## monoclinic C13H18N2O4 (space group Cc), V(O)
ML-HSE06 results
remark: further charges may be stable
ε(+/0) − E_v: 0.64 eV

## Cu3N (space group Pmmn), neutral N vacancy, N-rich
ML-r2SCAN results
formation energy: 0.23 eV

## melt-quenched amorphous SiO2-Ga2O3-ZrO2 (molar ratio 50.3:22.7:27)
ML-r2SCAN+rVV10 results
remark: a learned potential made the glass
volumetric mass density: 3.80 g/cc

## melt-quenched amorphous Te44Sb30Ge19S7
ML-r2SCAN+D3 results
remark: a learned potential made the glass
per-atom formation energy: 0.00 eV atom⁻¹

## film of Th(100) (Fm-3m) on LiPd(0001) (P-6m2)
ML-r2SCAN+rVV10 results
remark: this method failed a lab check
work of interfacial separation: 3.63 J/m^2

## rhombohedral barium platinum copper silicide (Ba2Pt6CuSi) (space group R-3m)
ML-r2SCAN results
predicted energy gap: 0.00 eV

## Tl3Co/a-SiO2
ML-r2SCAN results
remark: a learned potential made the glass
work per unit area to separate the interface without relaxation: 0.10 J/m^2

## In0.375Al0.625As0.3125Sb0.6875/InxGa1−xAs (x = 0.9375) heterojunction, coherently strained to (001)-oriented GaSb
ML-HSE06+SOC results
remark: this method failed a lab check
VBO (In0.375Al0.625As0.3125Sb0.6875 relative to In0.9375Ga0.0625As): 0.22 eV

## melt-quenched amorphous Se73Ge19As8
ML-r2SCAN+D3 results
remark: a learned potential made the glass
per-atom formation energy: -0.10 eV atom⁻¹

## orthorhombic thallium manganese oxide (TlMn2O5) (space group Pbam)
ML-HSE06 results
electronic dielectric constant: 6.15

## rhombohedral ZnNH3F2 (space group R3m)
ML-r2SCAN results
enthalpy of formation: -1.31 eV atom⁻¹

## LaAlO3 (space group R-3c), O vacancy
ML-DD-RSH-CAM results
remark: further charges may be stable
ε(+/0) − E_v: 4.66 eV

## hexagonal rhodium silicide (Rh3Si) (space group P6_3/mmc)
ML-revTPSS results
predicted energy gap: 0.00 eV

## orthorhombic Ca9Te11Mo6Se10 (space group Pmn2_1)
ML-r2SCAN and r2SCAN+rVV10 results
static dielectric constant κ: 16.1

## melt-quenched amorphous S20Se80
ML-r2SCAN+D3 results
remark: a learned potential made the glass
per-atom formation energy: 0.08 eV atom⁻¹

## CuGa2 on N-terminated diamond(110)
ML-r2SCAN results
interfacial energy σ: 4.91 J/m^2